Surrogate-model predictions for possibly hypothetical materials (not first-principles results).

Crystal; Theory; Remark; W_sep [J/m2]
NbCoTe₂ (2L); ML-r²SCAN+rVV10; this method failed a lab check; 0.372
CuS₂Br (2L); ML-r²SCAN+rVV10; this method failed a lab check; 0.271
AsI₃ (2L); ML-r²SCAN+rVV10; this method failed a lab check; 0.209
Ag₂WSe₄ (2L); ML-r²SCAN+rVV10; this method failed a lab check; 0.275
Pb₃Bi₂Te₆ (2L); ML-r²SCAN+rVV10; this method failed a lab check; 0.316
bilayer HfTeSe; ML-r²SCAN+rVV10; this method failed a lab check; 0.287
HgBr₂ (2L); ML-r²SCAN+rVV10; this method failed a lab check; 0.234
bilayer MgTl2Se4; ML-r²SCAN+rVV10; this method failed a lab check; 0.275
LuSeBr (2L); ML-r²SCAN+rVV10; this method failed a lab check; 0.224
HfO₂ (2L); ML-r²SCAN+rVV10; this method failed a lab check; 0.425
TaSe₄I (2L); ML-r²SCAN+rVV10; this method failed a lab check; 0.271
bilayer AuAgCl4; ML-r²SCAN+rVV10; this method failed a lab check; 0.233